NbRh2O5 in Pnma, #62 was studied in ML-r2SCAN, where its E_form equals -1.7 eV atom⁻¹.

Within ML-r2SCAN, Ca3P2 in Ia-3 is found to have a shear modulus of elasticity of 20 GPa.

Within ML-r2SCAN+rVV10, PbW6Ta13(100) surface in P4/mmm, #123 is found to have a surface energy of 2.9 J m-2.

Cr2NiS4(20-1) surface in C2/m, #12 was studied in ML-r2SCAN, where its IP equals 5.6 eV.